Within ML-r2SCAN, a-Ta–Si–O–N (20 at.% Ta, 13.9 at.% Si, 42.3 at.% O and 23.8 at.% N) (remark: a learned potential made the glass) is found to have an energy of formation per atom of -2.14 eV/atom.

A vacant O site in Y₂Ra₂O₅ in C2/m was studied in ML-HSE06 (remark: further charges may be stable), where its donor level (+/0) above E_v equals 3.78 eV.